Estimates for ideal, clean interfaces

Formula & Functional & Remark & Result \\
\hline
CaAg(001)/BaSnO3(110) & ML-r2SCAN+rVV10 & this method failed a lab check: work of separation & work per unit area to separate the interface into two free surfaces 2.15 J m⁻² \\
HfSiS(001)/Sm2O2Te(102) & ML-r2SCAN+rVV10 & this method failed a lab check: work of separation & work per unit area to separate the interface into two free surfaces 0.51 J m⁻² \\
Ir4Si5(001)/CuSbS2(001) & ML-r2SCAN+rVV10 & this method failed a lab check: work of separation & work per unit area to separate the interface into two free surfaces 1.84 J m⁻² \\
ScGe(001)/Ni3C(10-14) & ML-r2SCAN+rVV10 & - & work per unit area to separate the interface into two free surfaces 3.7 J m⁻² \\
Im-3m Ta(100) on P41212 SiO2(100) & ML-r2SCAN+rVV10 & this method failed a lab check: work of separation & work per unit area to separate the interface into two free surfaces 2.84 J m⁻² \\
F-43m InSb(100) on P21/c Ba3P14(010) & ML-r2SCAN+rVV10 & - & work per unit area to separate the interface into two free surfaces 0.7 J m⁻² \\
Fe2B(101)/Nb3Si2(100) & ML-r2SCAN+rVV10 & - & work per unit area to separate the interface into two free surfaces 4.03 J m⁻² \\
ThN(100)/Nb2Se9(001) & ML-r2SCAN+rVV10 & this method failed a lab check: work of separation & work per unit area to separate the interface into two free surfaces 2.04 J m⁻² \\
Pm-3m ScRh3(111) on Fdd2 PdF4(100) & ML-r2SCAN+rVV10 & this method failed a lab check: work of separation & work per unit area to separate the interface into two free surfaces 4.86 J m⁻² \\
Pt(100)/Zr3Te(100) & ML-r2SCAN+rVV10 & - & work per unit area to separate the interface into two free surfaces 4.78 J m⁻² \\
P21/c ZnAs2(100) on R-3c NdAlO3(10-14) & ML-r2SCAN+rVV10 & - & work per unit area to separate the interface into two free surfaces 0.61 J m⁻² \\
YTaO4(010)/Bi2Te3(0001) & ML-r2SCAN+rVV10 & - & work per unit area to separate the interface into two free surfaces 0.27 J m⁻² \\
Pnnm CuSe2(010) on Cmcm ZrSi(010) & ML-r2SCAN+rVV10 & - & work per unit area to separate the interface into two free surfaces 1.46 J m⁻² \\
V3B4(110)/AuI(001) & ML-r2SCAN+rVV10 & this method failed a lab check: work of separation & work per unit area to separate the interface into two free surfaces 0.74 J m⁻² \\
CrO2(101)/YIr2(110) & ML-r2SCAN+rVV10 & - & work per unit area to separate the interface into two free surfaces 3.23 J m⁻² \\
MgB7(010)/MgAl2O4(110) & ML-r2SCAN+rVV10 & - & work per unit area to separate the interface into two free surfaces 2.02 J m⁻² \\
Ti2AlN(0001)/BaSi2O5(100) & ML-r2SCAN+rVV10 & this method failed a lab check: work of separation & work per unit area to separate the interface into two free surfaces 0.35 J m⁻² \\
BaMoO3(111)/ScB2(0001) & ML-r2SCAN+rVV10 & - & work per unit area to separate the interface into two free surfaces 5.92 J m⁻² \\
Ca(111)/Ti6O(10-10) & ML-r2SCAN+rVV10 & - & work per unit area to separate the interface into two free surfaces 1.9 J m⁻² \\
P63/mmc AuSn(0001) on Pm-3m TiTc(111) & ML-r2SCAN+rVV10 & - & work per unit area to separate the interface into two free surfaces 4.37 J m⁻² \\
P-3m1 Zr5Te6(10-10) on P-3m1 La2O3(0001) & ML-r2SCAN+rVV10 & this method failed a lab check: work of separation & work per unit area to separate the interface into two free surfaces 1.15 J m⁻² \\
B-ended MgB2(10−14) (aluminium diboride structure)/CuAu(101) interface & ML-r2SCAN+rVV10 & this method has passed no lab check, and failed one on pairs that react & reversible work per unit area to separate the interface into two free surfaces 2.15 J m⁻² \\
XeF2(101)/Li2Se(110) & ML-r2SCAN+rVV10 & - & work per unit area to separate the interface into two free surfaces 0.98 J m⁻² \\
P63/m Nb3S4(10-10) on I-42m V3S(100) & ML-r2SCAN+rVV10 & - & work per unit area to separate the interface into two free surfaces 2.54 J m⁻² \\
MgWO4(010) (wolframite structure)/Zn(0001) interface & ML-r2SCAN+rVV10 & this method failed a lab check: a work of adhesion's change between two substrates & reversible work per unit area to separate the interface into two free surfaces 0.36 J m⁻² \\
La(111) on MgGa2O4(001) (spinel structure) & ML-r2SCAN+rVV10 & this method failed a lab check: a work of adhesion's change between two substrates & reversible work per unit area to separate the interface into two free surfaces 1.31 J m⁻² \\
SrSe(100)/6H SiC(0001)A & ML-r2SCAN+rVV10 & - & work per unit area to separate the interface into two free surfaces 0.94 J m⁻² \\
Fm-3m Rh(100) on Pm-3m SmRh(100) & ML-r2SCAN+rVV10 & - & work per unit area to separate the interface into two free surfaces 4.6 J m⁻² \\
Sm(0001)/Nb2C(100) & ML-r2SCAN+rVV10 & - & work per unit area to separate the interface into two free surfaces 3.3 J m⁻² \\
P4/nmm TaMoN(001) on R-3m B13C2(01-15) & ML-r2SCAN+rVV10 & - & work per unit area to separate the interface into two free surfaces 1.78 J m⁻² \\
NbC(001) (rock salt structure)/Pd(001) interface & ML-r2SCAN+rVV10 & this method has passed no lab check, and failed one on pairs that react & reversible work per unit area to separate the interface into two free surfaces 3.15 J m⁻² \\
PtSb(10-10)/Co2MnGa(100) & ML-r2SCAN+rVV10 & - & work per unit area to separate the interface into two free surfaces 2.6 J m⁻² \\